Estimates only: a machine-learned model predicted what each named method would give, and no value below is a calculation or measurement. Some random noise has been added.

The predicted dopant segregation energy (best interface site relative to the semiconductor interior, negative if the interface is preferred) for an extra Li atom between lattice sites in the interfacial region of Nb$_{3}$Ga$_{2}$/Si(110) (remark: an idealized interface), using ML-r²SCAN, is about -0.9 eV.
The ML-r²SCAN value of the interface segregation energy (lowest-energy interface site minus semiconductor bulk site) for one Co atom in an interstitial position at the junction of VGe$_{2}$ (CrSi2 type) and SiGe(110) (remark: an idealized interface) is -1.47 eV.
If you need the segregation energy (energy change on moving the dopant from inside the semiconductor to its most stable interface site) for Mn at an interstitial site where PtGa$_{2}$ meets Ge(111) (remark: an idealized interface), ML-r²SCAN gives about -3.49 eV.
Within the ML-r²SCAN approximation, the segregation energy (energy change on moving the dopant from inside the semiconductor to its most stable interface site) for an interstitial Ag atom sitting between the ErSi film and the Si(110) surface (remark: an idealized interface) takes the value -1.4 eV.
For a complex of one vacancy and two Zn on adjoining lattice sites in silicon (Si) with interstitial F attached, we find the ML-HSE06 trap binding energy (last interstitial only, all species neutral, positive if trapped) to be about 2.96 eV.
For the incremental binding energy (separate cluster and interstitial minus the combined complex, all neutral) of a vacant site bordered by four C in substitutional positions in Ge after capturing an extra C atom between lattice sites, ML-HSE06 yields about 3.7 eV.
Next is a complex of one vacancy and three Bi on adjoining lattice sites in diamond cubic silicon (Fd-3m) with a single O interstitial attached, where ML-HSE06 puts the incremental binding energy (separate cluster and interstitial minus the combined complex, all neutral) at about 1.5 eV.
The table lists the ML-r2SCAN+rVV10 relaxed separation energy per unit area for Ru-terminated RuSi(111) covered first with 9.1 atoms/nm² of N and then with Ir(111) (remark: this method has passed no lab check, and failed one on pairs that react) as about 2.8 J/m².
